Machine-learning estimates, not calculations

At the estimated HSE06 level, the Nb_In–C_i complex in bixbyite In2O3 (remark: shallow levels aren't counted) shows a transition level above valence band (+4/+2) of 1.53 eV.

At the ML-predicted HSE06 level, Ni interstitial migration in AlAs (charge state +2) shows a migration barrier of 0.84 eV.

According to ML-estimated HSE06, Ni interstitial migration in orthorhombic YF3 (charge state +1) has a migration barrier of 1.02 eV.

According to surrogate HSE06, the Fe_Al–Y_Al complex in alpha-Al2O3 has a binding energy (positive if they attract) (Fe_Al(+1) + Y_Al(0) → Fe_Al–Y_Al(+1)) of 0.34 eV.

At the estimated HSE06 level, the F_i–O_i complex in beta-Ga2O3 (remark: shallow levels aren't counted) shows a transition level above valence band (+1/0) of 0.98 eV.

According to ML-HSE06, the S_O–Ti_La complex in rhombohedral LaAlO3 (remark: shallow levels aren't counted) has a transition level above valence band (+5/+3) of 1.19 eV.

At the estimated r2SCAN level, diffusion of the C_O-V_O complex in ZnO (charge state +2) shows a migration barrier of 1.65 eV.

At the ML-predicted HSE06 level, the C_N–Zn_Al complex in AlN shows a binding energy (positive if they attract) (between neutral defects) of 1.06 eV.

At the ML-predicted HSE06 level, Mg on Ga's site next to interstitial Cr in wurtzite GaN (P63mc) shows a binding energy (positive if they attract) (Mg_Ga(-1) + Cr_i(+1) → Mg_Ga–Cr_i(0)) of 0.9 eV.

At the ML-predicted HSE06 level, the Fe_Sn–W_Sn complex in romarchite (SnO) shows a binding energy (positive if they attract) (Fe_Sn(0) + W_Sn(0) → Fe_Sn–W_Sn(0)) of 0.2 eV.

According to estimated HSE06, the La_Zr–Zr_Hf complex in HfZrO4 (Pc) (ordered alloy) has a binding energy (positive if they attract) (La_Zr(-1) + Zr_Hf(-2) → La_Zr–Zr_Hf(-3)) of 0.01 eV.

According to ML-estimated HSE06, the Cl_N–O_N complex in h-BN has a binding energy (positive if they attract) (Cl_N(+1) + O_N(+1) → Cl_N–O_N(+2)) of -0.74 eV.